Calculated results with some random noise added

| formula | symmetry | case | method | remark | result |
|---|---|---|---|---|---|
| InP | - | O–vacancy defect pair (OP–VIn) | approximate HSE06 | O_P–v_In(+2) can rearrange into a lower defect; O_P–v_In can rearrange into a lower defect; the host may rearrange around O_P–v_In(+2) | (+2/0) CTL above the VBM 0.07 eV |
| alpha-Al2O3 | R-3c, #167 | C–Mg defect pair (CO–MgAl) | approximate HSE06 | - | (+1/0) CTL above the VBM 3.07 eV |